These calculated values have been blurred a little, so none is exact.

The approximate r2SCAN+rVV10 with HSE06 band edges result for the ΔEc (AgScSe2 relative to Li3Sb) of P-3m1 AgScSe2(10-12) on Fm-3m Li3Sb(111) is about -0.59 eV.
For the Be-vacancy pair (Be_B–v_N) in h-boron nitride (P63/mmc, hexagonal), the E_bind (isolated defects minus complex) for neutral defects expected from approximate HSE06 hybrid DFT is about 5.30 eV.
Note on single-layer HfS2 supported on WSi2(110): rigid work of separation with approximate r2SCAN+rVV10 is 0.82 J/m2.
The entry for monoclinic Ga2O3(100)/TiPtGe(100) records the approximate r2SCAN+rVV10 with HSE06 band edges ΔEv (Ga2O3 relative to TiPtGe) as about -3.21 eV.
